{"compound": "CsLiSe₄Sm₂", "space_group": "Cmcm", "method": "ML-r2SCAN+rVV10 and r2SCAN", "highest polar longitudinal frequency [cm-1]": 370}
{"compound": "AlInTe₃", "space_group": "Cc", "method": "ML-r2SCAN+rVV10 and r2SCAN", "highest polar longitudinal frequency [cm-1]": 347}
{"compound": "Rb₂AlF₅ (dirubidium pentafluoroaluminate)", "space_group": "P4/mmm", "method": "ML-r2SCAN meta-GGA", "highest polar longitudinal frequency [cm-1]": 702}
{"compound": "Li₂P₂S₆", "space_group": "Immm", "method": "ML-r2SCAN+rVV10 and r2SCAN", "highest polar longitudinal frequency [cm-1]": 676}
{"compound": "CrHo₂O₅", "space_group": "C2/c", "method": "ML-r2SCAN meta-GGA", "highest polar longitudinal frequency [cm-1]": 863}
{"compound": "B₃Ca₄O₁₀Sc", "space_group": "P42₁2", "method": "ML-r2SCAN meta-GGA", "highest polar longitudinal frequency [cm-1]": 1409}
{"compound": "CoTi₂O₅ (cobalt dititanate)", "space_group": "Cmc2₁", "method": "ML-r2SCAN+rVV10 and HSE06", "highest polar longitudinal frequency [cm-1]": 874}
{"compound": "SSe₂Si₂Te", "space_group": "Cmc2₁", "method": "ML-r2SCAN and r2SCAN+rVV10", "highest polar longitudinal frequency [cm-1]": 548}
{"compound": "BaCr₂O₁₄P₄", "space_group": "I4/mcm", "method": "ML-r2SCAN+U and HSE06", "highest polar longitudinal frequency [cm-1]": 1300}
{"compound": "InP₃Sr₃", "space_group": "Pnma", "method": "ML-r2SCAN meta-GGA", "highest polar longitudinal frequency [cm-1]": 309}
{"compound": "Ca₇HgTe₈", "space_group": "F4̄3m", "method": "ML-r2SCAN+rVV10 and r2SCAN", "highest polar longitudinal frequency [cm-1]": 225}
{"compound": "Co₃Fe₃O₁₁S₂", "space_group": "R3", "method": "ML-r2SCAN+U and HSE06", "highest polar longitudinal frequency [cm-1]": 993}
{"compound": "Cu₂Nb₂Ni₂O₉", "space_group": "P1̄", "method": "ML-r2SCAN and HSE06", "highest polar longitudinal frequency [cm-1]": 834}
{"compound": "AgSO2F", "space_group": "Pnma", "method": "ML-r2SCAN meta-GGA", "highest polar longitudinal frequency [cm-1]": 1205}
{"compound": "ClF₁₂GaLi₆", "space_group": "I4/mcm", "method": "ML-r2SCAN meta-GGA", "highest polar longitudinal frequency [cm-1]": 655}
{"compound": "YCu3Bi2Se3O3", "space_group": "P21", "method": "ML-r2SCAN+rVV10 and r2SCAN", "highest polar longitudinal frequency [cm-1]": 579}